Neural-network predictions for materials that may not exist:

ML-r2SCAN+rVV10 predicts that a-Bi<sub>35</sub>Ag<sub>15</sub>Ge<sub>39</sub>S<sub>11</sub> (remark: a learned potential made the glass) has a gravimetric density of 6.9 g/cm^3. ML-r²SCAN gives tetragonal O6 S1 Y2 (I-42m) an E<sub>form</sub> of -2.9 eV atom⁻¹. ML-r²SCAN gives HfNbIn2 (P4/mmm) an estimated bandgap of 0.0 eV. ML-r²SCAN predicts that a neutral missing Bi atom in tetragonal Bi1 La5 Pt2 (I4/mcm) (Bi-rich) has a defect formation energy of 3.5 eV.